The (111) facet of BaB$_{6}$ (barium boride) [Pm$\bar{3}$m] was studied in ML-r2SCAN, where its isotropic part of the surface stress tensor (positive for tension) equals 0.4 N/m.